Machine-learning estimates, not calculations

P63/mmc Ti(0001) on Pnma YF3(101)
functional: ML-predicted r²SCAN+rVV10
remark: this method failed a lab check: work of separation
separation work: 1.05 J m-2

L21 Co$_2$MnSn(111) deposited on cubic RuAl(110)
functional: ML-predicted r²SCAN+rVV10
separation work: 4.23 J m-2

Pt(001) on ZrN(110)
functional: ML-predicted r²SCAN+rVV10
remark: this method has passed no lab check, and failed one on pairs that react
ideal work of separation (W$_{sep}$): 4.69 J m-2

hexagonal V$_2$AlC(0001) deposited on α-SnWO$_4$(010)
functional: ML-predicted r²SCAN+rVV10
remark: this method failed a lab check: work of separation
separation work: 1.35 J m-2

trigonal Ti$_3$O(0001) deposited on α-Ga(001)
functional: ML-predicted r²SCAN+rVV10
separation work: 3.47 J m-2

hexagonal TaB$_2$(0001) deposited on cubic SrF$_2$(111)
functional: ML-predicted r²SCAN+rVV10
remark: this method failed a lab check: work of separation
separation work: 0.63 J m-2

fluorite-type PrH$_2$(110) deposited on orthorhombic YGe$_3$(021)
functional: ML-predicted r²SCAN+rVV10
separation work: 1.58 J m-2

P-6m2 WC(11-20) on P63/mmc CuAlO2(11-20)
functional: ML-predicted r²SCAN+rVV10
remark: this method failed a lab check: work of separation
separation work: 2.53 J m-2

I4/mcm Hf2Ge(101) on I4/mmm TiH2(101)
functional: ML-predicted r²SCAN+rVV10
separation work: 2.27 J m-2

hexagonal KSnAs(10-10) deposited on trigonal MgAl$_2$C$_2$(0001)
functional: ML-predicted r²SCAN+rVV10
separation work: 0.59 J m-2

P4/mmm TaRu(110) on Pm-3m TmAu(111)
functional: ML-predicted r²SCAN+rVV10
separation work: 3.25 J m-2

P63/mcm Hf5Al3N(10-10) on P6222 NbGe2(10-10)
functional: ML-predicted r²SCAN+rVV10
separation work: 2.92 J m-2

413 MAX phase AlTi$_4$N$_3$(0001) deposited on orthorhombic Cs$_2$S$_3$(110)
functional: ML-predicted r²SCAN+rVV10
remark: this method failed a lab check: work of separation
separation work: 1.47 J m-2

P21/m ZrSe3(001) on I-42d CuGaS2(103)
functional: ML-predicted r²SCAN+rVV10
separation work: 0.31 J m-2

P4/mmm Sr2Nb5O9(001) on P6/mmm YSi2(10-11)
functional: ML-predicted r²SCAN+rVV10
separation work: 0.91 J m-2

hcp Er(0001) deposited on cubic CaF$_2$(111)
functional: ML-predicted r²SCAN+rVV10
remark: this method failed a lab check: work of separation
separation work: 0.74 J m-2

hexagonal Zr$_5$Ge$_3$(0001) deposited on hexagonal BaAgP(0001)
functional: ML-predicted r²SCAN+rVV10
remark: this method failed a lab check: work of separation
separation work: 1.93 J m-2

cubic Ti$_2$C(100) deposited on monoclinic CuAl(001)
functional: ML-predicted r²SCAN+rVV10
separation work: 2.96 J m-2

rock-salt MgO(100) deposited on tetragonal MnO$_2$(110)
functional: ML-predicted r²SCAN+rVV10
separation work: 1.23 J m-2

orthorhombic Pd$_3$S(001) deposited on β-PbF$_2$(110)
functional: ML-predicted r²SCAN+rVV10
remark: this method failed a lab check: work of separation
separation work: 0.95 J m-2

P-31m Ta2N(0001) on Pm-3m YZn(110)
functional: ML-predicted r²SCAN+rVV10
separation work: 3.59 J m-2

cubic ZrMo$_2$(111) deposited on orthorhombic V$_6$Si$_5$(110)
functional: ML-predicted r²SCAN+rVV10
separation work: 5.11 J m-2

rhombohedral Al$_4$C$_3$(0001) deposited on cubic Ar(111)
functional: ML-predicted r²SCAN+rVV10
separation work: 0.18 J m-2

Cu(111) on C54-type TiSi$_2$(010)
functional: ML-predicted r²SCAN+rVV10
remark: this method has passed no lab check, and failed one on pairs that react
ideal work of separation (W$_{sep}$): 3.02 J m-2

orthorhombic Nb$_2$C(100) deposited on TaN(11-20) (P-62m)
functional: ML-predicted r²SCAN+rVV10
separation work: 3.28 J m-2

R-3m MoB2(10-14) on Fm-3m SrSe(100)
functional: ML-predicted r²SCAN+rVV10
remark: this method failed a lab check: work of separation
separation work: 0.91 J m-2

hexagonal WC(10-10) deposited on L10 MnPt(101)
functional: ML-predicted r²SCAN+rVV10
separation work: 3.49 J m-2

monoclinic PbTi$_3$O$_7$(001) deposited on trigonal La$_2$O$_3$(0001)
functional: ML-predicted r²SCAN+rVV10
separation work: 1.94 J m-2

P6/mmm LaCu2(10-11) on R-3m RbSmO2(10-11)
functional: ML-predicted r²SCAN+rVV10
remark: this method failed a lab check: work of separation
separation work: 0.85 J m-2

Be(0001) on MgSiN$_2$(100)
functional: ML-predicted r²SCAN+rVV10
remark: this method failed its lab check
ideal work of separation (W$_{sep}$): 1.71 J m-2

hexagonal Mg(10-10) deposited on B2 TiRe(100)
functional: ML-predicted r²SCAN+rVV10
separation work: 3.48 J m-2

L12 NbRh$_3$(111) deposited on cubic ZrB$_{12}$(111)
functional: ML-predicted r²SCAN+rVV10
separation work: 5.86 J m-2